Estimated by a model fitted to DFT

rhodium(001) on a bismuth oxide (010) substrate
functional: ML-r2SCAN+rVV10
remark: this method failed a lab check: a work of adhesion's change between two substrates
separation work: 1.24 J m-2